Machine-learning estimates, not calculations

crystal; symmetry; case; functional; remark; result
cubic O3Y2; -; substitutional Na impurity at the Y site neighboring interstitial vanadium; ML-estimated hybrid DFT (HSE06); -; binding energy (positive if they attract) (Na_Y(-1) + vanadium_i(+3) → Na_Y–vanadium_i(+2)) 1.76 eV
monoclinic HfO2; P21/c; interstitial Cu atom adjacent to the F-on-O substitution; ML-estimated HSE06; -; binding energy (positive if they attract) (Fermi level at the host's own trapped hole's level) -0.9 eV
Si; -; diffusing Co interstitials [-1], diamond-cubic; surrogate HSE06; -; migration barrier 0.34 eV
3C-SiC; -; nearest-neighbor pair of a P atom occupying a Si site and a Ba atom occupying a Si site; ML-estimated HSE06; shallow levels aren't counted; thermodynamic +1/0 level above the valence band 0.87 eV
rhombohedral LaAlO3; R-3c; Sn_Al-Na_i pair; ML-predicted HSE06; shallow levels aren't counted; transition level above valence band (+1/0) 5.17 eV
diamond (C); -; complex of a silicon atom occupying a carbon site and tin in place of one carbon atom; ML-estimated HSE06; -; binding energy (positive if they attract) (Si_C(0) + Sn_C(0) + 2 h⁺ → Si_C–Sn_C(+2)) -1.79 eV
low quartz (SiO2); -; Re on Si's site next to a vacancy of O; ML-HSE06; -; binding energy for E_F pinned at mid-gap 1.21 eV
wurtzite ZnO; P63mc; one Hf atom in place of a host Zn atom with one Si atom in place of a host Zn atom as its nearest neighbour; surrogate HSE06; -; binding energy for Hf_Zn(+2) + Si_Zn(+2) → Hf_Zn–Si_Zn(+4) -1.67 eV